Estimates from a network trained on simulations for real and hypothetical materials (not simulated directly).

crystal	symmetry	functional	remark	result
P63/mmc La(0001) on R-3m Bi2Se3(0001)	-	ML-r2SCAN+rVV10	this method failed a lab check	interface separation energy 2.34 J/m²
orthorhombic TaCr2Mg	Pmmn, #59	ML-r²SCAN	-	plasma energy ħω_p 2.51 eV